Properties predicted by machine learning.

We ran ML-hybrid DFT (HSE06) on V6ZnNi4Ag3O25 in Im-3 and found that its predicted band gap is 0.0 eV.